Cs3Cu2Br6 (I4/mmm)
functional: ML-r²SCAN
spontaneous magnetization: 0.01 T

PdRh2Ag (P4/mmm)
functional: ML-r²SCAN
average imaginary part of the interband relative permittivity (800–2500 nm): 71